Machine-learning estimates, not calculations

crystal; functional; remark; W_sep [J m⁻²]
tetragonal TaMoN (001)/cubic ScPdSb (110) junction; surrogate r²SCAN+rVV10; this method failed a lab check: work of separation; 1.6
fcc Pd (100)/CsCl-type HoHg (100) junction; surrogate r²SCAN+rVV10; -; 4.5
fcc Pb (100)/anti-ThCr2Si2-type Gd2BiO2 (001) junction; surrogate r²SCAN+rVV10; -; 1.5
hexagonal Tc (0001)/hexagonal Si3N4 (10-10) junction; surrogate r²SCAN+rVV10; this method failed a lab check: work of separation; 3
fcc Cu (100)/tetragonal Pd4S (001) junction; surrogate r²SCAN+rVV10; -; 3.7
rock-salt HgPo (110)/hexagonal Nb3Se4 (10-10) junction; surrogate r²SCAN+rVV10; -; 1.1
P4/mmm PdHg(111) on Pn-3m Ag2O(100); surrogate r²SCAN+rVV10; this method failed a lab check: work of separation; 2
tetragonal ZrAl3 (001)/tetragonal KrF2 (101) junction; surrogate r²SCAN+rVV10; this method failed a lab check: work of separation; 5.9
tetragonal TaO2 (101)/monoclinic YTaO4 (001) junction; surrogate r²SCAN+rVV10; this method failed a lab check: work of separation; 2.6
hexagonal LaGa2 (10-11)/fcc Au (110) junction; surrogate r²SCAN+rVV10; -; 2.6
orthorhombic Mo2C (111)/hexagonal Sr (10-10) junction; surrogate r²SCAN+rVV10; -; 2.3
R-3m Ti5Al2C3(0001) on P63mc BeO(10-10); surrogate r²SCAN+rVV10; this method failed a lab check: work of separation; 1.8
rhombohedral AlF3 (0001)/β-TeO3 (0001) junction; surrogate r²SCAN+rVV10; -; 1.9
hexagonal TiSe (10-10)/α-MoB (001) junction; surrogate r²SCAN+rVV10; -; 2.3
Fd-3m LiZn(100) on P-3m1 PtS2(0001); surrogate r²SCAN+rVV10; this method failed a lab check: work of separation; 1.1
P-6m2 MoC(11-20) on Pm-3m ErMg(100); surrogate r²SCAN+rVV10; -; 3.5
Pnma Ca3AsN(100) on F-43m GaP(110); surrogate r²SCAN+rVV10; -; 0.7
hexagonal Sr (10-11)/rhombohedral KDyS2 (10-14) junction; surrogate r²SCAN+rVV10; this method failed a lab check: work of separation; 0.9
monoclinic NbTe2 (20-1)/orthorhombic Co2Si (001) junction; surrogate r²SCAN+rVV10; -; 1.3
I4/mmm In(101) on F-43m BAs(111)A; surrogate r²SCAN+rVV10; this method failed a lab check: work of separation; 1.6
hexagonal CuS (0001)/hexagonal Zr5Si3 (10-10) junction; surrogate r²SCAN+rVV10; -; 4.2
orthorhombic ScAlN2 (110) [wurtzite (10-10)]/monoclinic ZnV2O6 (001) junction; surrogate r²SCAN+rVV10; -; 1.7
CaFe2O4-type SrIn2O4 (100)/rhombohedral RbTmO2 (10-14) junction; surrogate r²SCAN+rVV10; -; 1.3
trigonal PtSe2 (0001)/ZrSi2-type HfGe2 (001) junction; surrogate r²SCAN+rVV10; -; 0.8
cubic RuAl (100)/orthorhombic Sr2Nb2O7 (010) junction; surrogate r²SCAN+rVV10; this method failed a lab check: work of separation; 1.8
cubic ScPdSb (110)/hexagonal BN (0001) junction; surrogate r²SCAN+rVV10; -; 0.4
orthorhombic IrSi (010)/tetragonal NbP (101) junction; surrogate r²SCAN+rVV10; -; 3.5
monoclinic CuAl (001)/cubic HfRu (100) junction; surrogate r²SCAN+rVV10; -; 4.4
P6/mmm TaB2(0001) on R-3m Tl2O(0001); surrogate r²SCAN+rVV10; this method failed a lab check: work of separation; 1.4
fcc Rh (110)/rhombohedral GaBO3 (10-11) junction; surrogate r²SCAN+rVV10; this method failed a lab check: work of separation; 1.2
Al(111) on CaSnO3(001) (orthorhombic perovskite structure); surrogate r²SCAN+rVV10; this method failed a lab check: a work of adhesion's change between two substrates; 1.9
orthorhombic Mo2C (101)/hexagonal Zr (10-11) junction; surrogate r²SCAN+rVV10; -; 4.7